Output of a DFT surrogate for known or invented materials (not first-principles results):

ML-hybrid DFT (HSE06) run on ZnCeSbN (P4/nmm, no. 129) finished: predicted electronic band gap = 0.4 eV
ML-DFT (r2SCAN) run on germanium magnesium oxynitride glass (Ge₀.₉₆Mg₀.₀₄O₁.₅₅N₀.₂₇₃) (remark: a learned potential made the glass) finished: ΔE_form = -1.9 eV atom⁻¹
ML-DFT (r2SCAN) run on potassium thallium fluoride (KTl₂F₈) (C2/m, no. 12) finished: compression modulus = 43 GPa
ML-r2SCAN with HSE06's shift run on amorphous Si19Sn9Se72 (remark: a learned potential made the glass; this method failed a lab check) finished: predicted band gap energy by the Tauc method = 1.5 eV
ML-DFT (r2SCAN) run on lanthanum ruthenium phosphide (LaRu₂P₂) (I4/mmm, no. 139), (101) face finished: work function = 4.6 eV
ML-r2SCAN+rVV10 run on Ga2Ag2Te2SeS (P21) finished: elastic shear modulus = 16 GPa
ML-r2SCAN+rVV10 with HSE06 band edges run on TaC(100) contact to Bi₂Se₃ monolayer (remark: this method failed a lab check) finished: n-type SBH = -0.9 eV
ML-r2SCAN+rVV10 run on P3̄m1 PtSe₂(0001)/R3̄m Bi₂Te₂Se(0001) interface (remark: this method failed a lab check) finished: work of separation W_sep = 0.3 J m-2
ML-r2SCAN+rVV10 run on C₁₆H₁₄CdN₂O₆ (C2/c, no. 15) finished: hole eff. mass = 9 m_e
an ML model of a learned potential run on Si₀.₆₇As₀.₃₃ glass finished: mass per unit volume = 3.8 g/cc
ML-r2SCAN+rVV10 run on amorphous Ta19Se44Te15S22 (remark: a learned potential made the glass) finished: density (d) = 5.4 g/cc
ML-DFT (r2SCAN) run on intermetallic SrZn₂Al (Pnma, no. 62), (100) face finished: E_surf = 0.9 J m-2